A fitted model's guesses for possibly hypothetical materials (not simulated directly):

| Crystal | Space group | Case | Method | Remark | Result |
|---|---|---|---|---|---|
| Ca$_{2}$ZnBiSb | P2$_{1}$/c, No. 14 | - | ML-r²SCAN+rVV10 | - | shear modulus 22.6 GPa |
| glassy Hf–Si–In–O (26.5 at.% Hf, 3.7 at.% Si, 3.7 at.% In and 66 at.% O) | - | - | ML-r2SCAN | a learned potential made the glass | static k value 16.7 |
| amorphous Ge11As15Te43S31 | - | - | ML-r²SCAN+D3 | a learned potential made the glass | predicted E$_{g}$ (without band tails) 1.29 eV |
| ordered AgGa$_{0.5}$Al$_{0.5}$S$_{2}$ | I$\bar{4}$, No. 82 | Cr$_\text{Ga}$, at the allowed chemical potentials that minimize its formation energy | ML-r²SCAN with HSE06 band edges | further charges may be stable | defect formation energy at mid-gap 1.21 eV |